Crystal  Functional  Remark  Density ρ [g cm⁻³]
amorphous 59.1SnO2–25.8In2O3–15.1ZrO2 (mol%)  ML-r²SCAN+rVV10  a learned potential made the glass  6.55